- Ho4Lu2Ge10Ir7 (R-3m): ML-r2SCAN meta-GGA formation energy -0.83 eV/atom